Values estimated by a neural network for known or invented materials

At the ML-r²SCAN with HSE06 band edges level, the Cd2SeTe(001)/ZrNi3 interface (remark: this method failed a lab check) shows an n-SBH of 0.0 eV. According to ML-r²SCAN with HSE06 band edges, the Ge(111)/Cr3Ga interface (remark: this method failed a lab check) has an n-SBH of 0.6 eV. At the ML-r²SCAN with HSE06 band edges level, the GaP(100)/ScB12 interface (remark: this method failed a lab check) shows an n-SBH of 0.9 eV. According to ML-r²SCAN with HSE06 band edges, VB on CdTe(001) (remark: this method failed a lab check) has an n-SBH of 0.4 eV.